Estimated by a model fitted to DFT

Compound & Method & Remark & Work of separation [J m-2] \\
\hline
film of Sr (111) on orthorhombic perovskite-structured NaTaO3 (120) & surrogate r2SCAN+rVV10 & this method failed a lab check: a work of adhesion's change between two substrates & 1.14 \\
R-3c InF3(11-20) on R-3m MgAl2Se4(0001) & surrogate r2SCAN+rVV10 & - & 0.3 \\
Nb3S4 (11-20) with a TiB2 (10-12) overlayer & surrogate r2SCAN+rVV10 & - & 2.16 \\
Na3PaF8 (110) with a Zn2V2O7 (021) overlayer & surrogate r2SCAN+rVV10 & - & 0.64 \\
K2PtS2 (011) with a Si (111) overlayer & surrogate r2SCAN+rVV10 & - & 0.82 \\
ZnSe2 (110) with a Nb3B2 (110) overlayer & surrogate r2SCAN+rVV10 & this method failed a lab check: work of separation & 3.55 \\
R3m MoS2(0001) on P63/mmc MoSe2(0001) & surrogate r2SCAN+rVV10 & - & 0.35 \\
Ge (111) with a ThNi2 (10-11) overlayer & surrogate r2SCAN+rVV10 & this method failed a lab check: work of separation & 2.44 \\
LaOF (101) with a Mg3Sb2 (0001) overlayer & surrogate r2SCAN+rVV10 & - & 1.01 \\
KSmS2 (10-14) with an AlP (100) overlayer & surrogate r2SCAN+rVV10 & - & 0.84 \\
CsS (010) with a LiF (100) overlayer & surrogate r2SCAN+rVV10 & - & 0.17 \\
CoF2 (100) with a Sr4P2O (101) overlayer & surrogate r2SCAN+rVV10 & - & 1.26 \\
rhombohedral Al2O3 (11-23) with a Ti3AlC2 (0001) overlayer & surrogate r2SCAN+rVV10 & this method failed a lab check: work of separation & 2.61 \\
R-3m HgIn(10-14) on P4/nmm HfSiS(001) & surrogate r2SCAN+rVV10 & - & 0.49 \\
MgAl2Se4 (0001) with a LaNi2 (111) overlayer & surrogate r2SCAN+rVV10 & this method failed a lab check: work of separation & 0.63 \\
FeCo (110) with a PdCoO2 (01-12) overlayer & surrogate r2SCAN+rVV10 & - & 3.03 \\